Compound; Method; Remark; ⟨CN⟩
amorphous Sb16Hf5Te79; ML-r2SCAN+rVV10; a learned potential made the glass; 3